Surrogate-model predictions

{"compound": "α-quartz SiO2", "system": "nearest-neighbor pair of a P atom occupying a Si site and Ga replacing an O atom", "method": "surrogate HSE06", "binding energy with the Fermi level at mid-gap [eV]": 2.44}
{"compound": "InGaZnO4", "space_group": "P2/m", "system": "K on In's site next to Na on Ga's site, an ordered alloy", "method": "ML-estimated HSE06", "energy released by the reaction K_In(-1) + Na_Ga(-1) → K_In–Na_Ga(-2) [eV]": 0.37}
{"compound": "silicon", "system": "Au on Si's site next to Zn on Si's site", "method": "estimated HSE06", "complex binding energy with E_F at the conduction band's bottom [eV]": 0.66}
{"compound": "α-Al2O3", "space_group": "R-3c", "system": "Sb_Al substitutional defect with F at a site normally held by O as its nearest neighbour", "method": "ML-predicted HSE06", "binding energy, neutral complex from neutral partners [eV]": 2.32}
{"compound": "4H-SiC", "system": "substitutional B on the C sublattice paired with a N atom at an interstitial site", "method": "estimated HSE06", "binding energy with pair and constituents neutral [eV]": 2.21}
{"compound": "quartz-type GeO2", "system": "H at an interstitial site paired with In on the Ge sublattice at nearest-neighbour distance", "method": "ML-predicted HSE06", "binding energy (positive if they attract) (between neutral defects) [eV]": 5.21}
{"compound": "zinc-blende GaAs", "space_group": "F-43m", "system": "F occupying one As site immediately neighbouring the F-on-As substitution", "method": "ML-HSE06", "reaction energy gain for F_As(0) + F_As(+2) → F_As–F_As(+2) [eV]": 1.17}
{"compound": "baddeleyite-type HfO2", "system": "Ti_Hf substitutional defect as a nearest neighbour of a single Co interstitial", "method": "ML-predicted HSE06", "energy gain upon Ti_Hf(0) + Co_i(+3) → Ti_Hf–Co_i(+3) [eV]": 0.48}
{"compound": "wurtzite AlN", "system": "Ga at a site normally held by Al with a single As atom replacing Al as its nearest neighbour", "method": "ML-estimated HSE06", "Fermi-level-dependent binding energy at the valence band's top [eV]": 0.01}
{"compound": "wurtzite GaN", "system": "Mg_Ga substitutional defect next to Ta substituting for Ga", "method": "estimated HSE06", "binding energy (positive if they attract) (between neutral defects) [eV]": 3.47}
{"compound": "monoclinic ZrO2", "system": "complex of Fe occupying one Zr site and C at an interstitial site at nearest-neighbour separation", "method": "surrogate HSE06", "binding energy (positive if they attract) (Fe_Zr(-1) + C_i(+4) → Fe_Zr–C_i(+3)) [eV]": 1.63}
{"compound": "zinc-blende InP", "system": "B_In-B_In complex", "method": "ML-estimated HSE06", "complex binding energy for total charge 0 [eV]": -0.24}